## Ba2MgAg4Dy3 (P-4m2, #115)
ML-r²SCAN results
formation energy: -0.2 eV/atom

## cubic Ge(110) on top of rhombohedral KLaS2(10-11)
ML-r²SCAN+rVV10 results
remark: this method failed a lab check
work of separation per unit area: 0.6 J/m2

## Ga14Ge34S52 glass (at.%)
an ML model of a learned potential results
density (d): 3.5 g/cm^3

## Re(0001) on SrF2(111) (fluorite structure)
ML-r²SCAN+rVV10 results
remark: this method failed a lab check
interface separation energy: 0.6 J/m2

## BaTeS3 (Pna2_1, #33)
ML-r²SCAN+rVV10 results
electron effective mass m*: 0.6 m_0

## Y3Mn3Cr2Si9 (I2_12_12_1, #24)
ML-r²SCAN results
bulk modulus B: 108 GPa

## CdZnS4 (P2_1/c, #14)
ML-HSE results
optical permittivity ε_opt: 6.0

## Ni6Ir2SO12 (C2/c, #15)
ML-r²SCAN+U and HSE06 results
optical permittivity ε_opt: 5.4